VB2 on Si(110) by ML-r2SCAN meta-GGA -> interface energy 1.4 J/m²
In$_{0.5}$Al$_{0.0625}$Ga$_{0.4375}$As/GaAs$_{1-x}$Sb$_{x}$ (x = 0.4375) interface (substrate: InAs(001)) by ML-HSE06 + spin-orbit coupling (remark: this method failed a lab check) -> hole barrier from the first layer into the second -0.3 eV
LaSi4B18O in Pna21 by ML-r2SCAN meta-GGA -> mean electron mass 0.7 electron masses
orthorhombic Cs$_{2}$Ba$_{3}$Al$_{8}$Te$_{16}$ in Pnna by ML-r2SCAN+rVV10 (remark: without LO-TO splitting) -> top optical phonon 380 cm⁻¹
monoclinic MnTi$_{2}$Se$_{6}$ in C2/m, neutral selenium vacancy (VSe), Se-rich by ML-r2SCAN meta-GGA -> defect formation energy 1.2 eV
orthorhombic Te$_{2}$Si in Pnma, neutral silicon vacancy (VSi), Si-rich by ML-r2SCAN meta-GGA -> defect formation energy 1.0 eV
BaTiO$_{3}$/YSc$_{x}$In$_{1-x}$O$_{3}$ (x = 0.75) interface (substrate: BiScO$_{3}$(001)) by an ML model of a dielectric-dependent hybrid + spin-orbit coupling (remark: this method failed a lab check) -> electron barrier from the first layer into the second 3.0 eV
Ir3Sb in Pmmn, Ir and Sb on each other's sites, charge: 0 by ML-r2SCAN meta-GGA -> energy to exchange two nearby atoms 1.8 eV
triclinic Rb$_{2}$Sb$_{2}$Te$_{5}$ (010) in P-1 by ML-r2SCAN+rVV10 -> surface energy 0.2 J/m²
tetragonal InAlP$_{2}$ (001) in I-42d, from the bulk band edges by ML-HSE06 hybrid DFT -> ionization potential 5.7 eV
Al4GaAs5 in R3m, (11-20) surface by ML-r2SCAN meta-GGA -> ionization potential 5.5 eV
Pr3SbO6 in Cmc21, neutral O vacancy, O-rich by ML-r2SCAN+rVV10 -> defect formation energy 4.2 eV